Machine-learning estimates, not calculations

* P63/mmc Tb(0001) on Pnma IrSi(010): ML-predicted r2SCAN+rVV10 work of separation 4.17 J/m²
* Sn(100) [I4_1/amd] on a HfSi(110) [Pnma] substrate: ML-predicted r2SCAN+rVV10 work of separation 1.66 J/m²
* Na(110) [Im-3m] on a Ti3AlC(110) [Pm-3m] substrate: ML-predicted r2SCAN+rVV10 work of separation 1.33 J/m²
* Ti3AlC(110) [Pm-3m] on a HfO2(110) [Pca2_1] substrate: ML-predicted r2SCAN+rVV10 (remark: this method failed a lab check: work of separation) work of separation 2.97 J/m²
* Ce(111)/MgGa2O4(001): ML-predicted r2SCAN+rVV10 (remark: this method failed a lab check: a work of adhesion's change between two substrates) work of separation 1.56 J/m²
* Pb(110) [Fm-3m] on a Ru(10-11) [P6_3/mmc] substrate: ML-predicted r2SCAN+rVV10 work of separation 2.63 J/m²
* KAlF4(102) [P4/mbm] on a HfZrO4(102) [P2_1] [ferroelectric hafnia (210)] substrate: ML-predicted r2SCAN+rVV10 work of separation 0.81 J/m²
* Fm-3m Pd(100) on Cmcm SrSn(111): ML-predicted r2SCAN+rVV10 work of separation 2.82 J/m²
* ZrRh3(111) [Pm-3m] on a W5Si3(101) [I4/mcm] substrate: ML-predicted r2SCAN+rVV10 work of separation 4.78 J/m²
* LaMg(110) [Pm-3m] on a Cs2HgO2(110) [I4/mmm] substrate: ML-predicted r2SCAN+rVV10 (remark: this method failed a lab check: work of separation) work of separation 2.43 J/m²
* RhTe(10-11) [P6_3/mmc] on an YSi2(10-10) [P6/mmm] substrate: ML-predicted r2SCAN+rVV10 work of separation 2.36 J/m²
* MgPd(110) [Pm-3m] on a CoSi2(111) [Fm-3m] substrate: ML-predicted r2SCAN+rVV10 work of separation 2.65 J/m²